Surrogate-model predictions

| Formula | Method | Work of separation [J/m²] |
|---|---|---|
| Fd-3m YRh$_{2}$(100)/P6/mmm LaGa$_{2}$(0001) junction | ML-r²SCAN+rVV10 | 3.2 |